# ML estimates for real and hypothetical materials

| Compound | Space group | Theory | Remark | Result |
|---|---|---|---|---|
| monoclinic H13C16S3NO4 | P21 | ML-r2SCAN+rVV10 | - | estimated bandgap energy 2.49 eV |
| rhombohedral As2 Cs6 Hg3 K6 P4 | R-3m | ML-r2SCAN+rVV10 | - | hole effective mass mp* 2.35 m0 |
| melt-quenched amorphous Ge37Sb16Te13S34 (at.%) | - | ML-r2SCAN+D3 | a learned potential made the glass | energy of formation (E_form) -0.07 eV atom⁻¹ |
| melt-quenched amorphous Si0.41La0.3Y0.29O0.999N0.47 | - | an ML model of a learned potential | - | density 4.79 g cm⁻³ |